Estimated by a model fitted to DFT

{"compound": "rhombohedral LaAlO3", "space_group": "R-3c", "system": "Y in place of one Al atom paired with the Al vacancy", "method": "surrogate HSE06", "E_B (neutral) [eV]": 0.47}
{"compound": "Si-I", "system": "Cu_i-Mn_i complex", "method": "ML-predicted HSE06", "binding energy (positive if they attract) (between neutral defects) [eV]": 0.87}
{"compound": "zinc-blende GaAs", "system": "nearest-neighbor pair of titanium in place of one gallium atom and boron substituting for gallium", "method": "ML-HSE06", "binding energy when E_F lies at the conduction band's bottom [eV]": 0.04}
{"compound": "wurtzite GaN", "system": "interstitial O directly beside the Li_i defect", "method": "ML-predicted HSE06", "remark": "shallow levels aren't counted", "position of the +1/-1 level above the VBM [eV]": 2.14}
{"compound": "rutile SnO2", "system": "Ge substituting Sn and migrating via a Sn vacancy [-4]", "method": "estimated r2SCAN", "migration barrier [eV]": 2.47}
{"compound": "YOF", "system": "diffusing Au interstitials in charge state -1, rhombohedral", "method": "ML-estimated r2SCAN", "energy barrier for diffusion (excluding formation) [eV]": 1.34}
{"compound": "GaP", "system": "interstitial O atom in charge state -2, zinc-blende", "method": "ML-predicted r2SCAN", "migration energy [eV]": 1.77}
{"compound": "zinc-blende ZnS", "system": "one Ag atom in place of a host Zn atom as a nearest neighbour of Ge occupying one Zn site", "method": "ML-estimated HSE06", "binding energy with pair and constituents neutral [eV]": 1.49}
{"compound": "tetragonal ZrO2", "system": "Ca_i, q = +2", "method": "ML-estimated r2SCAN", "rate-limiting migration barrier [eV]": 2.1}
{"compound": "α-Al2O3", "system": "vacancy of O next to interstitial Co", "method": "ML-estimated HSE06", "binding energy (positive if they attract) (v_O(-1) + Co_i(-1) → v_O–Co_i(-2)) [eV]": 2.46}
{"compound": "tetragonal SrTiO3", "space_group": "I4/mcm", "system": "As_Sr substitution paired with S in place of one O atom", "method": "ML-predicted HSE06", "remark": "shallow levels aren't counted", "E_C − ε(+5/+3) [eV]": 2.02}
{"compound": "CaF2", "space_group": "Fm-3m", "system": "interstitial As atom with charge +3, fluorite-type", "method": "estimated HSE06", "migration energy [eV]": 1.99}
{"compound": "HfZrO4", "space_group": "Pc", "system": "Cr_int in charge state +2, ordered ferroelectric", "method": "ML-predicted HSE06", "diffusion barrier [eV]": 2.29}
{"compound": "Cu2O", "system": "interstitially diffusing I in the -1 charge state, cuprite", "method": "ML-estimated r2SCAN", "migration barrier [eV]": 0.3}
{"compound": "ZnTe", "system": "Zr_Zn-V_Zn pair [-2], zinc-blende", "method": "ML-predicted r2SCAN", "diffusion barrier [eV]": 1.54}
{"compound": "SiC", "space_group": "F-43m", "system": "S migration by the vacancy mechanism, 3C, on C's site, paired with a vacancy of C, charge 0", "method": "ML-estimated r2SCAN", "migration barrier [eV]": 4.19}
{"compound": "monoclinic HfO2", "system": "C substituting for O and a single K interstitial on neighbouring sites", "method": "ML-HSE06", "remark": "shallow levels aren't counted", "ε(+2/0) above the valence band maximum [eV]": 2.72}
{"compound": "bulk 2H-WSe2", "system": "nearest-neighbour pair of one Cl atom in place of a host Se atom and Sn on the W sublattice", "method": "ML-HSE06", "remark": "shallow levels aren't counted", "ε(0/-1) referenced to the valence band edge [eV]": 0.24}
{"compound": "alpha-quartz SiO2", "space_group": "P3221", "system": "Ge_Si-Li_i complex", "method": "ML-HSE06", "complex binding energy, Ge_Si(0) + Li_i(-1) → Ge_Si–Li_i(-1) [eV]": 2.65}
{"compound": "beta-Si3N4", "space_group": "P63/m", "system": "Be on Si's site next to Si on N's site", "method": "surrogate HSE06", "remark": "shallow levels aren't counted", "position of the +2/+1 level above the VBM [eV]": 1.42}
{"compound": "diamond-cubic Ge", "system": "As at a Ge site next to Cl in place of one Ge atom", "method": "ML-predicted HSE06", "remark": "shallow levels aren't counted", "transition level above valence band (+2/+1) [eV]": 0.31}
{"compound": "InGaZnO4", "space_group": "P2/m", "system": "Sc on the In sublattice in the first coordination shell of La occupying one In site, an ordered alloy", "method": "ML-predicted HSE06", "binding energy (positive if they attract) (La_In(0) + Sc_In(0) → La_In–Sc_In(0)) [eV]": 0.1}
{"compound": "Sc2O3", "system": "W on interstitial sites with charge +1, bixbyite", "method": "ML-estimated r2SCAN", "hopping barrier for long-range diffusion [eV]": 2.28}
{"compound": "β-Ga2O3", "space_group": "C2/m", "system": "C on O's site next to Y on Ga's site", "method": "ML-predicted HSE06", "binding energy when E_F lies at mid-gap [eV]": -0.36}